Estimates, from a fitted model

Columns: ML-estimated lattice constant [ångströms]; ML-estimated atomic volume [Å³]; ML-estimated Debye temperature [kelvins]
Ti1.4Si0.6O3 (No. 167): 6.62 10.52 647
K0.2Rb0.8ZnAs (No. 129): 4.367 27.2 235
Zr10CrN5 (No. 140): 6.94 15.69 401
Ga3MnAlTe7 (No. 173): 8.46 30.5 193
Sr0.48Ca0.52Al2Ge2 (No. 164): 4.154 22.4 343
SrTl2GeSe4 (No. 145): 8.45 28.6 154
Sm3GaO (No. 221): 4.760 22.2 275
TbOs3B2 (No. 191): 5.463 13.37 353